# Neural-network predictions for materials that may not exist (not calculations)

formula & space group & method & modulus of elasticity [GPa] \\
\hline
AlSn$_{8}$As & R3m, no. 160 & ML-r²SCAN+rVV10 & 66 \\
LuHf$_{4}$C$_{3}$N$_{2}$ & R$\bar{3}$m, no. 166 & ML-r2SCAN meta-GGA & 459 \\
Ni$_{2}$ZnIn$_{2}$S$_{5}$ & Cm, no. 8 & ML-r²SCAN+rVV10 & 66 \\
TiSe & P-6m2 & ML-DFT (PBEsol) & 213 \\
Cs$_{2}$CaP$_{4}$O$_{12}$ & Cmc2$_{1}$, no. 36 & ML-r2SCAN meta-GGA & 47.2 \\
La$_{6}$GeSe$_{2}$S$_{3}$ & C2/m, no. 12 & ML-r²SCAN+rVV10 & 107 \\
C2H10Cl2N2Pt & P4/mnc & ML-r²SCAN+rVV10 & 22.3 \\
Y$_{2}$MnTiO$_{6}$ & P2$_{1}$/c, no. 14 & ML-r²SCAN+U & 204 \\
MgSc$_{3}$Ga$_{3}$SnAs$_{8}$ & R$\bar{3}$m, no. 166 & ML-r2SCAN meta-GGA & 98 \\
Pb$_{3}$Sb$_{4}$O$_{12}$ & Pmm2, no. 25 & ML-r2SCAN meta-GGA & 116 \\
Ta$_{3}$Cd$_{3}$Ge$_{4}$Os$_{2}$ & Cmcm, no. 63 & ML-r2SCAN meta-GGA & 164 \\
YZn & Cmcm, no. 63 & ML-r2SCAN meta-GGA & 72 \\
Y$_{3}$CN & Imm2, no. 44 & ML-r2SCAN meta-GGA & 143 \\
Ni$_{2}$ThRu$_{6}$ & C2/c, no. 15 & ML-r2SCAN meta-GGA & 227 \\
Sc$_{2}$FeCu$_{6}$Au$_{2}$ & Imm2, no. 44 & ML-r2SCAN meta-GGA & 113 \\
RuIr$_{4}$In$_{5}$ & P4/mmm, no. 123 & ML-r2SCAN meta-GGA & 213 \\